Estimates from a network trained on simulations

When C16H16ClBrO2S (space group P-1) is calculated with ML-r²SCAN + SOC, the spin-orbit-induced spin splitting in the conduction band is 0.0 meV.

When Ca₃CdSe₃S (space group Pm-3m) is calculated with ML-r²SCAN + SOC, the spin-orbit-induced spin splitting in the conduction band is 0.0 meV.

When Ge₉H₁₃NO₅ (space group P-1) is calculated with ML-r²SCAN + SOC, the spin-orbit-induced spin splitting in the conduction band is 0.0 meV.

When C20H19BrN2O (space group R-3m) is calculated with ML-r²SCAN + SOC, the spin-orbit-induced spin splitting in the conduction band is 0.0 meV.

We ran ML-r²SCAN + SOC on RbLiHfBr6 (space group C2) and found that its spin-orbit-induced spin splitting in the conduction band is 8.4 meV.

We ran ML-r²SCAN + SOC on KBaF₃ (space group Pm-3m) and found that its spin-orbit-induced spin splitting in the conduction band is 0.0 meV.

We ran ML-r²SCAN + SOC on BaAg₂SiSe₃S (space group Cm) and found that its spin-orbit-induced spin splitting in the conduction band is 0.0 meV.

When Na2MgZrS4 (space group P2/m) is calculated with ML-r²SCAN + SOC, the spin-orbit-induced spin splitting in the conduction band is 0.0 meV.

When Fr₂Th₃Tl₄Br₁₈ (space group P-6m2) is calculated with ML-r²SCAN + SOC, the spin-orbit-induced spin splitting in the conduction band is 0.2 meV.

We ran ML-r²SCAN + SOC on MnIrAgH₆ (space group F-43m) and found that its spin-orbit-induced spin splitting in the conduction band is 0.1 meV.

When NaCaScCl₆ (space group P-31c) is calculated with ML-r²SCAN + SOC, the spin-orbit-induced spin splitting in the conduction band is 0.0 meV.

We ran ML-r²SCAN + SOC on Fr₄KTl₃Ge₂Cl₁₄ (space group P4/n) and found that its spin-orbit-induced spin splitting in the conduction band is 0.0 meV.

We ran ML-r²SCAN + SOC on C13H14Bi4O4 (space group P-1) and found that its spin-orbit-induced spin splitting in the conduction band is 0.0 meV.

We ran ML-r²SCAN + SOC on Pd₃NF₃ (space group Pm-3m) and found that its spin-orbit-induced spin splitting in the conduction band is 0.0 meV.

We ran ML-r²SCAN + SOC on FrKH3Se (space group Amm2) and found that its spin-orbit-induced spin splitting in the conduction band is 0.1 meV.

We ran ML-r²SCAN + SOC on Rb₂SeCl₆ (space group Cc) and found that its spin-orbit-induced spin splitting in the conduction band is 3.4 meV.

When CsTaN2 (space group I-42d) is calculated with ML-r²SCAN + SOC, the spin-orbit-induced spin splitting in the conduction band is 0.3 meV.

We ran ML-r²SCAN + SOC on K6CaY4Np3Se16 (space group C2) and found that its spin-orbit-induced spin splitting in the conduction band is 1.3 meV.

We ran ML-r²SCAN + SOC on Ca24Th3Ti5S15O25 (space group Cc) and found that its spin-orbit-induced spin splitting in the conduction band is 0.0 meV.

When ordered Al₀.₅Ga₀.₅Ag₅O₄ (space group Pbca) is calculated with ML-r²SCAN + SOC, the spin-orbit-induced spin splitting in the conduction band is 0.0 meV.

When Na3BiO3 (space group P-1) is calculated with ML-r²SCAN + SOC, the spin-orbit-induced spin splitting in the conduction band is 0.0 meV.

We ran ML-r²SCAN + SOC on Cs₃LaSe₂O₇ (space group C222₁) and found that its spin-orbit-induced spin splitting in the conduction band is 1.9 meV.

When Na4CaAl3O6F11 (space group Cc) is calculated with ML-r²SCAN + SOC, the spin-orbit-induced spin splitting in the conduction band is 0.0 meV.

We ran ML-r²SCAN + SOC on Fr₃K₃H₅F (space group P-42m) and found that its spin-orbit-induced spin splitting in the conduction band is 0.0 meV.

We ran ML-r²SCAN + SOC on tellurium disulfide (space group P1) and found that its spin-orbit-induced spin splitting in the conduction band is 104.7 meV.

We ran ML-r²SCAN + SOC on AlRhSe₃ (space group R-3) and found that its spin-orbit-induced spin splitting in the conduction band is 0.0 meV.

When C₂₂H₂₂Cl₂Se₂ (space group P-1) is calculated with ML-r²SCAN + SOC, the spin-orbit-induced spin splitting in the conduction band is 0.0 meV.

When K2Al2Te3Se (space group P-1) is calculated with ML-r²SCAN + SOC, the spin-orbit-induced spin splitting in the conduction band is 0.0 meV.

We ran ML-r²SCAN + SOC on Ra3Sc2O5Te (space group P4/mmm) and found that its spin-orbit-induced spin splitting in the conduction band is 0.0 meV.

When SrCaMgP₂ (space group Cmc2₁) is calculated with ML-r²SCAN + SOC, the spin-orbit-induced spin splitting in the conduction band is 0.0 meV.

We ran ML-r²SCAN + SOC on RbBaMo₃W₃S₁₂ (space group Amm2) and found that its spin-orbit-induced spin splitting in the conduction band is 2.1 meV.

When CsTlGa₂S₄ (space group Pmc2₁) is calculated with ML-r²SCAN + SOC, the spin-orbit-induced spin splitting in the conduction band is 44.1 meV.